Surrogate-model predictions

Crystal; Functional; Remark; Result
TmAu(110) on a LiPb(112̄0) substrate; estimated r2SCAN+rVV10; -; work of interfacial separation 1.71 J/m^2
ZnO(101̄0) (wurtzite structure) with a Sc(0001) overlayer; estimated r2SCAN+rVV10; this method failed a lab check: a work of adhesion's change between two substrates; work of separation (WoS) 2.68 J/m^2
Ti₈C₅(011̄5) on a Nb₆C₅(111̄) substrate; estimated r2SCAN+rVV10; -; work of interfacial separation 4.4 J/m^2
1T'-MoTe₂(001) on a SnO₂(110) substrate; estimated r2SCAN+rVV10; this method failed a lab check: work of separation; work of interfacial separation 0.43 J/m^2
trigonal SiO₂(011̄1) on a RbCaF₃(100) substrate; estimated r2SCAN+rVV10; -; work of interfacial separation 1.68 J/m^2
P63/mmc V2AlC(0001) on Amm2 BaTiO3(100); estimated r2SCAN+rVV10; this method failed a lab check: work of separation; work of interfacial separation 3.19 J/m^2
LaRh₂(100) on a Zr₃O(101̄1) substrate; estimated r2SCAN+rVV10; -; work of interfacial separation 4 J/m^2
Fe₂O₃(011̄2) on an AgGaTe₂(110) substrate; estimated r2SCAN+rVV10; -; work of interfacial separation 0.42 J/m^2
Na₂Te(110) on a BaBiO₃(010) substrate; estimated r2SCAN+rVV10; -; work of interfacial separation 0.78 J/m^2
NbRu(101) on a K₂S₃(110) substrate; estimated r2SCAN+rVV10; this method failed a lab check: work of separation; work of interfacial separation 1.82 J/m^2
Tl(0001) on a V(110) substrate; estimated r2SCAN+rVV10; -; work of interfacial separation 2.17 J/m^2
Na₂PtO₂(001) on a Li₂Te(110) substrate; estimated r2SCAN+rVV10; -; work of interfacial separation 0.95 J/m^2
Sr₂Nb₂O₇(010) on a Cu₂GeSe₃(010) substrate; estimated r2SCAN+rVV10; -; work of interfacial separation 0.76 J/m^2
MoP(0001) on an Ir₂P(110) substrate; estimated r2SCAN+rVV10; -; work of interfacial separation 4.8 J/m^2
Ta₂Ni(110) on a Li(111) substrate; estimated r2SCAN+rVV10; -; work of interfacial separation 2.82 J/m^2
TiSi(001) on a ZrSi(001) substrate; estimated r2SCAN+rVV10; -; work of interfacial separation 2.57 J/m^2
P63/mmc V2AlC(0001) on Pm-3m LaB6(111); estimated r2SCAN+rVV10; -; work of interfacial separation 3.97 J/m^2
Os(0001) on a HfMo₂(110) substrate; estimated r2SCAN+rVV10; -; work of interfacial separation 5.56 J/m^2
Rh(100) on a V₅Si₃(110) substrate; estimated r2SCAN+rVV10; -; work of interfacial separation 5.75 J/m^2
ScS(100) on a ThNi₂(101̄1) substrate; estimated r2SCAN+rVV10; -; work of interfacial separation 1.44 J/m^2
W-terminated W₂B(001) (CuAl2 structure) with a Pb(111) overlayer; estimated r2SCAN+rVV10; this method has passed no lab check, and failed one on pairs that react; work of separation (WoS) 2.57 J/m^2
SrCuAs(101̄0) on a Pr₂O₂Te(103) substrate; estimated r2SCAN+rVV10; -; work of interfacial separation 0.94 J/m^2
Ir₂Si(010) on a Sb₂S₃(101) substrate; estimated r2SCAN+rVV10; this method failed a lab check: work of separation; work of interfacial separation 1.63 J/m^2
ScAl₃(110) on a FeAl₃Si₂(001) substrate; estimated r2SCAN+rVV10; -; work of interfacial separation 2.61 J/m^2
Pt₃Si(101̄) on a ZrW₂(110) substrate; estimated r2SCAN+rVV10; -; work of interfacial separation 5.71 J/m^2
Mo₂C(110) (ζ-Fe2N structure) with a CuAu(101) overlayer; estimated r2SCAN+rVV10; this method has passed no lab check, and failed one on pairs that react; work of separation (WoS) 3.22 J/m^2
YB₂(101̄0) on a Cu(100) substrate; estimated r2SCAN+rVV10; -; work of interfacial separation 3.98 J/m^2
TaN(101̄0) [P6̄2m] on a Si₂N₂O(110) substrate; estimated r2SCAN+rVV10; this method failed a lab check: work of separation; work of interfacial separation 2.97 J/m^2
Fd-3m ScNi2(100) on Fm-3m NbN(100); estimated r2SCAN+rVV10; -; work of interfacial separation 2.55 J/m^2
TiO₂(101) (anatase structure) with a Zn(0001) overlayer; estimated r2SCAN+rVV10; this method failed a lab check: a work of adhesion's change between two substrates; work of separation (WoS) 0.57 J/m^2
CuTe(001) on a MgAu(100) substrate; estimated r2SCAN+rVV10; -; work of interfacial separation 1.21 J/m^2
Ta(110) on a BaBr₂(001) substrate; estimated r2SCAN+rVV10; this method failed a lab check: work of separation; work of interfacial separation 0.69 J/m^2